Ba<sub>2</sub>SnS<sub>4</sub> in Pbam, (1 1 0) surface by ML-r²SCAN+rVV10 -> E<sub>vac</sub> − E<sub>VBM</sub> 3.80 eV
Sr<sub>3</sub>In<sub>2</sub>P<sub>4</sub> in C2/c, (1 0 1) surface by ML-r²SCAN+rVV10 -> E<sub>vac</sub> − E<sub>VBM</sub> 3.97 eV
Be<sub>4</sub>Te<sub>3</sub>Se in P-4m2, (1 1 0) surface by ML-r²SCAN+rVV10 -> E<sub>vac</sub> − E<sub>VBM</sub> 5.69 eV
RbZnInAs<sub>2</sub> in C2/m, (1 0 0) surface by ML-r²SCAN+rVV10 -> E<sub>vac</sub> − E<sub>VBM</sub> 2.24 eV
Li<sub>2</sub>La<sub>3</sub>B<sub>11</sub>C<sub>11</sub> in P1, (1 1 -1) surface by ML-r2SCAN -> E<sub>vac</sub> − E<sub>VBM</sub> 3.62 eV
CsRb<sub>3</sub>Cd<sub>2</sub>Ge<sub>2</sub> in Pm, (1 0 1) surface by ML-r2SCAN -> E<sub>vac</sub> − E<sub>VBM</sub> 1.91 eV
GaSeBr in Pca2<sub>1</sub>, (0 1 0) surface by ML-r²SCAN+rVV10 -> E<sub>vac</sub> − E<sub>VBM</sub> 7.16 eV
Mg<sub>2</sub>PdF<sub>6</sub> in P4<sub>2</sub>/mnm, (2 1 1) surface by ML-r2SCAN -> E<sub>vac</sub> − E<sub>VBM</sub> 7.14 eV
La2Ti2O5S2 in I4/mmm, (001) surface by ML-r2SCAN -> E<sub>vac</sub> − E<sub>VBM</sub> 6.60 eV
Pd<sub>2</sub>PoO<sub>4</sub> in I4<sub>1</sub>/a, (1 0 0) surface by ML-r2SCAN -> E<sub>vac</sub> − E<sub>VBM</sub> 5.12 eV
CaHg<sub>2</sub>Mg<sub>3</sub>F<sub>12</sub> in Pmm2, (2 0 1) surface by ML-r²SCAN+rVV10 -> E<sub>vac</sub> − E<sub>VBM</sub> 8.13 eV
LaZn<sub>3</sub>As<sub>3</sub> in Pnma, (1 0 0) surface by ML-r2SCAN -> E<sub>vac</sub> − E<sub>VBM</sub> 4.61 eV